Q: What does ML-r2SCAN+rVV10 give for RaBaSe2 in P4/nbm, #125?
A: The hole mass is 0.89 m_e.

Q: What does ML-r2SCAN+rVV10 give for C8H6BrNS in P212121, #19?
A: The hole mass is 6.6 m_e.

Task: estimate the ML-r2SCAN+rVV10 result for Rb2SnSb2Te6 in P-3, #147.
Answer: hole mass 1.03 m_e

Task: estimate the ML-r2SCAN+rVV10 result for C16H21GaClN in P-1, #2.
Answer: hole mass 9.7 m_e

Q: What does ML-r2SCAN+rVV10 give for Sb8H15I3HgN2 in Cc, #9?
A: The hole mass is 1.11 m_e.

Task: estimate the ML-r2SCAN+rVV10 result for C13H8BrNO3 in C2, #5.
Answer: hole mass 7.5 m_e

Task: estimate the ML-r2SCAN result for MgAu2F8 in P21/c.
Answer: hole mass 6.4 m_e

Q: What does ML-r2SCAN+rVV10 give for Cs2Zn5(HAsO4)6·4H2O in P-1, #2?
A: The hole mass is 17.8 m_e.

Task: estimate the ML-r2SCAN result for ThZn3Cr6SeS13 in I-4, #82.
Answer: hole mass 4.0 m_e

Task: estimate the ML-r2SCAN result for Tb3CoAlS7 in P63, #173.
Answer: hole mass 3.7 m_e

Q: What does ML-r2SCAN give for LiVF6 in R-3, #148?
A: The hole mass is 10.5 m_e.

Task: estimate the ML-r2SCAN result for NaSn2F11 in Ima2, #46.
Answer: hole mass 14.6 m_e